formula & symmetry & functional & electron density of states mass [m_e] \\
\hline
BaYAlTe4 & P21/m & ML-r²SCAN+rVV10 & 0.6 \\
K2SrThSe4 & #10 & ML-r²SCAN+rVV10 & 1.0 \\
Li2MoCl6 & #12 & ML-r²SCAN+U & 4 \\
N10H5AtO3 & #2 & ML-r²SCAN+rVV10 & 7 \\
SbVBr5 & #11 & ML-r²SCAN+rVV10 & 1.7 \\
NbReO6 & P21/m & ML-r²SCAN+rVV10 & 1.5 \\
Ca3MgI2Cl6 & #12 & ML-r²SCAN+rVV10 & 1.0 \\
Ba2HCl2F & P-4m2 & ML-r²SCAN+rVV10 & 0.7 \\